We used a machine-learned model to estimate what the named method would give for every value below; these are not calculations or measurements. Some random noise has been added.

For Ge on Sn's site next to Hf on Sn's site in alpha-SnO (P4/nmm), the binding energy (positive if they attract) (between neutral defects) at the ML-predicted DFT-HSE06 level of theory is 0.42 eV.
With exchange and correlation described by ML-predicted DFT-HSE06, the binding energy (positive if they attract) (between neutral defects) for interstitial Al next to interstitial N in rutile GeO2 (P42/mnm) is 3.7 eV.
ML-predicted DFT-HSE06 predicts the E_b (energy cost of separating the pair) for neutral pair from neutral constituents for N on C's site next to interstitial Cl in C (Fd-3m) to be 6.8 eV.
As for the Br(C)–In(Si) complex in 3C-SiC (F-43m), the binding energy of the complex for neutral pair from neutral constituents (positive means attraction) with ML-predicted DFT-HSE06 comes out at about 2.75 eV.
The value we adopt for the ML-predicted DFT-HSE06 E_bind for neutral defects (positive means attraction) of Cr on Zn's site next to interstitial Nb in zinc-blende ZnS (F-43m) is 2.41 eV.
In the ML-predicted DFT-HSE06 description of Li on Al's site next to interstitial Ru in zinc-blende AlAs (F-43m), the Eb for neutral defects (positive if bound) is about 2.82 eV.
Entry for a Sb–Br defect pair (Sb_O–Br_O) in anatase (TiO2): ML-predicted DFT-HSE06 pairing energy (neutral pair from neutral constituents, positive means attraction) = about 2.3 eV.
